Neural-network predictions for real and hypothetical materials:

Nb2VN3 (Cm, no. 8) was studied in ML-DFT (r2SCAN), where its bulk modulus equals 298 GPa.